Calculated results with some random noise added

| Formula | Space group | Case | Theory | Remark | Result |
|---|---|---|---|---|---|
| wurtzite AlN | - | Sc on Al's site next to Ti on Al's site | approximate HSE06 | - | binding energy of the pair in charge state +1 0.4 eV |
| orthorhombic Si2N2O | - | nearest-neighbor pair of a V_N vacancy and O on the N site | approximate HSE06 | v_N can rearrange into a lower defect | pair binding energy at total charge -2 0.44 eV |
| wurtzite ZnO | P63mc | single O vacancy as a nearest neighbour of the Sn-on-Zn substitution | approximate HSE06 | - | neutral complex dissociation energy 0.92 eV |
| rutile SnO2 | - | Ta on Sn's site next to Zn on Sn's site | approximate HSE06 | - | pair binding energy (Ta_Sn(+1) + Zn_Sn(-2) → Ta_Sn–Zn_Sn(-1)) 1.09 eV |
| wurtzite GaN | P63mc | 1NN complex of a single H interstitial with Al occupying one Ga site | approximate HSE06 | - | binding energy with the Fermi level at the conduction band's bottom 0.16 eV |
| zircon, ZrSiO4 | - | substitutional La on the Zr sublattice next to a La atom occupying a Zr site | approximate HSE06 | - | binding energy (positive if they attract) (Fermi level at mid-gap) -0.24 eV |
| 4H-SiC | - | C interstitial in the first coordination shell of C on the Si sublattice | approximate HSE06 | - | charge-neutral pair binding energy 3.51 eV |
| rhombohedral LaAlO3 | - | 1NN complex of the F-on-O substitution with one N atom in place of a host O atom | approximate HSE06 | - | fixed-charge binding energy for F_O(+1) + N_O(+3) → F_O–N_O(+4) -0.4 eV |
| monoclinic HfO2 | - | nearest-neighbor pair of an extra, interstitial Li atom and In in place of one Hf atom | approximate HSE06 | some electrons of In_Hf–Li_i(-2) may be the host's own; some electrons of Li_i(-1) may be the host's own | energy gain upon In_Hf(-1) + Li_i(-1) → In_Hf–Li_i(-2) 0.54 eV |
| Hf0.5Zr0.5O2 in hafnia's polar orthorhombic form, with Hf and Zr in alternate (001) planes | - | Y_Hf-Y_Zr complex | approximate HSE06 | the host may rearrange around Y_Hf–Y_Zr(+2); the host may rearrange around Y_Hf(+1); the host may rearrange around Y_Zr(+1) | fixed-charge binding energy (q = +2) 0.35 eV |
| ZB InP | - | Mg replacing an In atom paired with O replacing a P atom | approximate HSE06 | - | binding energy at E_F = the conduction band's bottom 0.54 eV |
| low quartz (SiO2) | - | one H atom in an interstitial position directly beside C occupying one Si site | approximate HSE06 | - | E_B (neutral) 0.98 eV |